Estimates for ideal, clean interfaces

Calculations on a film of Pnma NdScO₃(001) on Fm3̄m Li₂S(110) with ML-estimated r2SCAN+rVV10 yield a work of separation W_sep of 1.27 J/m².
Calculations on a Mg(0001)/NiSi(111) stack with ML-estimated r2SCAN+rVV10 (remark: this method has passed no lab check, and failed one on pairs that react) yield a work of separation W_sep of 2.29 J/m².